Estimates, from a fitted model

For each compound: ML-estimated E_g [eV]; ML-estimated atomic volume Ω [Å³]
Be0.69Zn0.31O = 6.42 8.3
Pb2NiRuO6 = 0.62 12.3
CsTi₀.₈₁W₁.₁₉O₆ = 3.23 15.7
YbF₂.₇₆H₀.₂₄ = 3.84 12.3
LiTbTe₂O₈ = 3.53 12.5
Ga₂CoSe₄ = 1.86 23
ordered InSe₀.₅S₀.₅ (P3̄m1) = 1.52 26
Fe1.091Al1.6218Ga0.2862O4 (Fd-3m) = 2.99 9.8
YbOI = 2.79 23
RbScP₂O₇ = 6.10 14.6
Si₀.₉₂Ge₀.₀₈As = 1.41 23
Cd₀.₃Hg₀.₄₅In₂.₁Ag₀.₂Te₄ = 0.77 34
Sb1.9Bi0.1O3 = 3.10 16.6
CsZr₀.₈₉W₁.₁₁O₆ (Fd3̄m) = 3.69 16.4
Pr₀.₀₃Gd₁.₉₇O₃ = 5.44 15.8
Ba₄.₅Sr₀.₅Ti₂N₆ = 1.81 19.7
KDySe2 = 3.09 29
CsCrTiO₄ (Pnma) = 2.22 15.7
Ce2I2O7 = 2.90 15.9
CsGdZnO3 = 4.60 17.4
Li₂ZnI₃.₅Cl₀.₅ = 4.68 32
In₂.₉₇Ga₀.₀₃CuS₅ = 1.32 22
Ag₃Sb₆Se₁₀I = 1.10 27
BaMg2N2 = 2.32 16.0
Sm₂O₂(SiN₂) = 3.66 14.0
VAg4BiTe2S4 = 0.79 24
Sr6Zr3Ti3GeO20 = 3.45 12.5
GaAgSnSe₄ = 1.57 26
MgCd₂Hg₂O₅ = 2.39 14.1
Sr₀.₃Pb₀.₇Se = 1.11 29
Cs₄Ir₂Br₃Cl₇O = 1.24 31
EuMn₂SnSe₄ = 1.27 25